* cadmium tin oxide (Cd3Sn2O7) (I4/mmm, #139): ML-r²SCAN elastic constant (C11) 293 GPa
* AgInSSe (Cc, #9), S_Se, under the most favorable growth conditions for the defect: ML-r2SCAN+rVV10 with HSE06 band edges (remark: further charges may be stable) formation energy with Fermi level at valence band top (charge 0) 0.03 eV
* ordered Cd0.75Zn0.25S (P-43m, #215): ML-r²SCAN hole density of states mass 2.64 m_e
* cesium protactinium arsenide (CsPaAs2) (R-3m, #166): ML-r2SCAN+rVV10 electron mass (in the ab plane) 8.9 m_e
* yttrium iridium gallium nitride (Y2IrGaN) (R-3m, #166): ML-r²SCAN elastic constant (C44) 57.9 GPa
* Ta2NbN3O7F10 (P21, #4): ML-r²SCAN vibrational free energy (298 K) 38 meV/atom
* AlZn2Sn9W6 (Fdd2): ML-r²SCAN elastic constant (C44) 65.3 GPa
* CoAl(110) on AlF3(01−12) (rhombohedral trifluoride structure): ML-r2SCAN+rVV10 (remark: this method failed a lab check) work of adhesion (at most twice the metal's surface energy) 0.468 J/m²